At the ML-r²SCAN with HSE06 band edges level, a chlorine substitutional on oxygen (Cl(O)) in Rh2O3 (dirhodium trioxide) [Pbcn, orthorhombic] (growth conditions giving the lowest defect formation energy) (remark: further charges may be stable) shows an E_form (E_F at midgap) of 2.49 eV.
At the ML-PBE0 level, La2Zr2TaNbO12 [P2, monoclinic] shows a static relative permittivity of 26.2.